Source of all values: a machine-learned model estimating the named method's output, not calculations or measurements. Some random noise has been added.

With ML-HSE06 hybrid DFT, the sequential binding energy (energy with which the preformed neutral cluster holds one further neutral interstitial) for nickel at an interstitial site added to a single Sb4V defect in diamond cubic Si (Fd-3m) is 1.9 eV.
The entry for a strontium-on-germanium substitution adjacent to an arsenic-on-germanium substitution in zinc-blende Si0.5Ge0.5 (ordered alloy) records the ML-HSE06 hybrid DFT Eb for neutral defects (energy cost of separating the pair) as 1.27 eV.
ML-HSE06 hybrid DFT predicts the complex binding energy (neutral defects, isolated defects minus complex) for interstitial Cu next to interstitial Ta in diamond cubic Si (Fd-3m) to be 0.6 eV.
As for gold in an interstitial position complexed with germanium-site yttrium in zinc-blende Si0.5Ge0.5 (atomically ordered alloy), the binding energy (neutral defects, > 0 is attractive) with ML-HSE06 hybrid DFT comes out at 2.8 eV.
The ML-HSE06 hybrid DFT prediction for the pair binding energy (neutral defects, > 0 is attractive) of the silver–boron complex (Ag<sub>i</sub>–B<sub>Si</sub>) in zinc-blende SiGe (an ordered alloy) is 0.9 eV.
